Learned estimates of DFT results for possibly hypothetical materials

* orthorhombic erbium gallium telluride (Er2GaTe) (space group Cmcm): ML-r²SCAN+rVV10 phonon zero-point energy E_ZP 22 meV atom⁻¹